Machine-learning estimates for materials that may not exist:

[ML-r²SCAN] SnMg₃Ag₁₂ [P4/mmm]: E_form = -0.09 eV/atom